Estimates for ideal, clean interfaces

Pm-3m SmRh(100) on Pnma SrNbO3(010) was studied in ML-r2SCAN+rVV10, where its ideal work of separation (W_sep) equals 2.88 J/m².
Within ML-r2SCAN+rVV10, I4/mcm Ta2Si(101) on Fm-3m BaTe(100) (remark: this method failed a lab check: work of separation) is found to have an ideal work of separation (W_sep) of 1.14 J/m².
Within ML-r2SCAN+rVV10, germanium dioxide (01-11) [P3₁21] on Cs₂P₃ (001) [Fmmm] is found to have an ideal work of separation (W_sep) of 0.97 J/m².
Within ML-r2SCAN+rVV10, Zr₅Ge₃ (10-10) [P6₃/mcm] on xenon difluoride (101) [I4/mmm] (remark: this method failed a lab check: work of separation) is found to have an ideal work of separation (W_sep) of 5.59 J/m².
Within ML-r2SCAN+rVV10, barium fluoride (110) [Fm-3m] on cadmium sulfide (100) [F-43m] is found to have an ideal work of separation (W_sep) of 0.62 J/m².
Within ML-r2SCAN+rVV10, VRh₃ (111) [Pm-3m] on LaPt₂ (111) [Fd-3m] is found to have an ideal work of separation (W_sep) of 3.72 J/m².
Within ML-r2SCAN+rVV10, a film of hafnium (0001) on molybdenum disilicide-type tungsten disilicide (101) (remark: this method has passed no lab check, and failed one on pairs that react) is found to have a separation work of 4.21 J/m².
ytterbium (100) [Fm-3m] on tantalum monoboride (010) [Cmcm] was studied in ML-r2SCAN+rVV10, where its ideal work of separation (W_sep) equals 2.85 J/m².
a film of lead (001) on rock salt-type zirconium nitride (001) was studied in ML-r2SCAN+rVV10 (remark: this method has passed no lab check, and failed one on pairs that react), where its separation work equals 1.18 J/m².
Within ML-r2SCAN+rVV10, Pm-3m SrHg(100) on Pm-3m YB6(110) is found to have an ideal work of separation (W_sep) of 2.65 J/m².
Within ML-r2SCAN+rVV10, dimolybdenum nitride (100) [I4₁/amd] on tantalum nitride (10-10) [P-6m2] is found to have an ideal work of separation (W_sep) of 3.94 J/m².
platinum diselenide (0001) [P-3m1] on Pt₂Si₃ (0001) [P6₃/mmc] was studied in ML-r2SCAN+rVV10, where its ideal work of separation (W_sep) equals 1.31 J/m².